ML estimates for known or invented materials (not first-principles results):

When Ca3Hf2La2 in C2/m is calculated with ML-DFT (r2SCAN), the stiffness matrix element C13 is 15 GPa.
When AgMgScZr in P4mm is calculated with ML-DFT (r2SCAN), the stiffness matrix element C13 is 59 GPa.
When GeIn2N4Zn in I-42m is calculated with ML-DFT (r2SCAN), the stiffness matrix element C13 is 131 GPa.
We ran ML-DFT (r2SCAN) on Y2CuAgAl4 in Amm2 and found that its stiffness matrix element C13 is 46 GPa.
When O10Sm2SrTi3 in P-1 is calculated with ML-DFT (r2SCAN), the stiffness matrix element C13 is 98 GPa.
We ran ML-DFT (r2SCAN) on Ba4Pt3Zn in Pmm2 and found that its stiffness matrix element C13 is 26 GPa.
We ran ML-DFT (r2SCAN) on C12H8Hg2I4N6 in P-1 and found that its stiffness matrix element C13 is 9 GPa.
When CsIr5La3RhSi6 in P-4m2 is calculated with ML-DFT (r2SCAN), the stiffness matrix element C13 is 42 GPa.
We ran ML-r2SCAN+rVV10 on Ga6Ge2In3MgPd3 in I4mm and found that its stiffness matrix element C13 is 63 GPa.
We ran ML-r2SCAN+U on Ca2CsF8V in P2/m and found that its stiffness matrix element C13 is 28 GPa.
We ran ML-DFT (r2SCAN) on Al6Au3Ca2InPu in P-4m2 and found that its stiffness matrix element C13 is 60 GPa.
When Al2RuSc in Cmcm is calculated with ML-DFT (r2SCAN), the stiffness matrix element C13 is 106 GPa.